crystal; symmetry; theory; result
cubic AlNi4Zr; F-43m; ML-r2SCAN; plasmonic quality −ε1/ε2 at 633 nm 0.1
orthorhombic CaPS; Pnma; ML-HSE06; estimated least direct gap with spin-orbit coupling 1.6 eV
hexagonal Ag3V; P6_3/mmc; ML-r2SCAN; width of hyperbolic range 0.00 eV
P(N3)Cl4; P21; ML-r²SCAN+rVV10; Young's modulus 13 GPa